{"compound": "CuAg8Ga2", "space_group": "C2/m", "method": "ML-r²SCAN", "estimated band-gap energy [eV]": 0.00}
{"compound": "titanium cadmium nitride Ti4Cd2N", "space_group": "Fd-3m, cubic", "system": "(210) slab", "method": "ML-RPBE", "energy of sulfur adsorption with the revised Perdew–Burke–Ernzerhof (RPBE) functional [eV]": -3.18}
{"compound": "crystalline ScVN2/ZrO2 interface", "method": "ML-r²SCAN", "remark": "a learned potential made the glass", "unrelaxed interfacial separation energy per unit area [J m⁻²]": 2.07}
{"compound": "amorphous Si84Y12Ti4 oxynitride with 28% N", "method": "ML-r²SCAN", "remark": "a learned potential made the glass", "formation energy per atom (ΔEf) [eV atom⁻¹]": -2.43}
{"compound": "PdCoO2/ZnO(10-10) stack", "method": "ML-r²SCAN with HSE06 band edges", "remark": "this method failed a lab check", "electron Schottky barrier [eV]": 1.22}
{"compound": "silicon-antimony-tellurium-selenium glass (19 at.% Si, 34 at.% Sb, 21 at.% Te and 26 at.% Se)", "method": "an ML model of a learned potential", "mass density ρm [g/cm3]": 4.67}
{"compound": "rock-salt TmN(100)/cuprite Cu2O(110)", "method": "ML-r²SCAN+rVV10", "remark": "this method failed a lab check", "interface separation energy [J m⁻²]": 1.89}
{"compound": "cubic KTaO3(110)/rhombohedral RbLuO2(0001), fit 2", "method": "ML-r²SCAN+rVV10", "remark": "this method failed a lab check", "interface separation energy [J m⁻²]": 0.37}
{"compound": "Mg2AgSi3", "space_group": "P-3m1", "system": "(01-15) surface", "method": "ML-r²SCAN", "E_vac − EF [eV]": 4.10}
{"compound": "P4/nmm LaOCl(001) on P-3m1 SrMg2Sb2(0001)", "method": "ML-r²SCAN+rVV10 with HSE06 band edges", "band offset VBM(LaOCl) − VBM(SrMg2Sb2) [eV]": -4.40}
{"compound": "Mg2N2S", "space_group": "I41/amd", "method": "ML-HSE", "estimated band-gap energy [eV]": 2.46}
{"compound": "C20H14N4O4", "space_group": "P-1, triclinic", "method": "ML-r²SCAN+rVV10", "effective hole mass [m0]": 6.8}
{"compound": "In0.8125Al0.1875As0.125P0.875/Hg0.3125Mg0.6875S0.5Se0.5 heterojunction, pseudomorphic on InP(110)", "method": "ML-HSE06+SOC", "remark": "this method failed a lab check", "band offset VBM(In0.8125Al0.1875As0.125P0.875) − VBM(Hg0.3125Mg0.6875S0.5Se0.5) [eV]": 0.87}
{"compound": "monoclinic Nb6C5(11-1)/pyrite-type CuS2(100)", "method": "ML-r²SCAN+rVV10", "remark": "this method failed a lab check", "interface separation energy [J m⁻²]": 3.00}
{"compound": "P6/mmm TaB2(10-11) on Pnma MoO3(100)", "method": "ML-r²SCAN+rVV10 with HSE06 band edges", "remark": "this method failed a lab check", "electron Schottky barrier [eV]": 0.25}
{"compound": "Nb0.8Sc0.2O1.5 on top of 4H-SiC", "method": "ML-r²SCAN with hybrid band edges", "remark": "a learned potential made the glass; this method failed a lab check", "band offset CBM(Nb0.8Sc0.2O1.5) − CBM(4H-SiC) [eV]": -0.48}
{"compound": "β-In0.25Al0.75GaO3/β-In0.5Al1.5O3 heterojunction, pseudomorphic on β-Al0.75In0.25GaO3(001)", "method": "an ML model of a dielectric-dependent hybrid+SOC", "remark": "this method failed a lab check", "band offset CBM(β-Al1.5In0.5O3) − CBM(β-Al0.75In0.25GaO3) [eV]": 0.36}
{"compound": "AgCuMgGeTe4", "space_group": "Pc", "method": "ML-r²SCAN", "static dielectric constant ε0": 12.5}
{"compound": "rubidium calcium selenide Rb6CaSe4", "space_group": "P6_3mc, hexagonal", "system": "(11-20) slab, from the bulk band edges", "method": "ML-HSE", "valence band maximum below the vacuum level [eV]": 3.43}
{"compound": "Bi8CdGe7Se20", "space_group": "P3m1, trigonal", "system": "neutral Cd vacancy (V_{Cd}), Cd-rich", "method": "ML-r²SCAN+rVV10", "formation enthalpy [eV]": 1.67}
{"compound": "germanium-antimony-selenium glass (21 at.% Ge, 12 at.% Sb and 67 at.% Se)", "method": "ML-r²SCAN+rVV10", "remark": "a learned potential made the glass", "formation energy per atom (E_form) [eV atom⁻¹]": -0.18}
{"compound": "calcium magnesium copper germanide Ca4Mg3Cu18Ge3", "space_group": "P4/mmm, tetragonal", "system": "copper–magnesium anti-site defect pair, charge: 0", "method": "ML-r²SCAN", "total energy change on exchanging the positions of two nearby atoms [eV]": 0.31}
{"compound": "Cu(111)/NaF(001)", "method": "ML-r²SCAN+rVV10", "remark": "this method failed a lab check", "work of interfacial separation per unit area [J m⁻²]": 0.37}
{"compound": "magnesium manganese nickel arsenide MgMn2NiAs2", "space_group": "P-4m2, tetragonal", "method": "ML-r²SCAN", "shear modulus G [GPa]": 47.0}
{"compound": "Ni5Cu", "space_group": "Cmmm", "method": "ML-GGA-PBEsol", "bulk resistivity at room temperature [μΩ·cm]": 2.79}
{"compound": "potassium copper trichloride", "space_group": "C2/c, monoclinic", "method": "ML-r²SCAN+U", "formation enthalpy [eV atom⁻¹]": -1.37}
{"compound": "amorphous Si61Al22B9Y8 oxide", "method": "ML-r²SCAN", "remark": "a learned potential made the glass", "εs": 5.28}
{"compound": "Zr3Ir/GaN(0001) stack", "method": "ML-r²SCAN with HSE06 band edges", "remark": "this method failed a lab check", "electron Schottky barrier [eV]": 0.73}
{"compound": "NbZn3/Ga2AsP(001) stack", "method": "ML-r²SCAN with HSE06 band edges", "remark": "this method failed a lab check", "electron Schottky barrier [eV]": 1.02}
{"compound": "Y10CuNi3IrRh5", "space_group": "R-3", "method": "ML-r²SCAN", "formation enthalpy [eV atom⁻¹]": -0.64}
{"compound": "arsenic trisulfide", "space_group": "C2/m, monoclinic", "system": "(100) slab, from the bulk band edges", "method": "ML-HSE", "valence band maximum below the vacuum level [eV]": 5.79}
{"compound": "cesium rubidium indium telluride CsRbIn2Te4", "space_group": "P4/nbm, tetragonal", "method": "ML-r²SCAN+rVV10", "estimated band-gap energy [eV]": 1.38}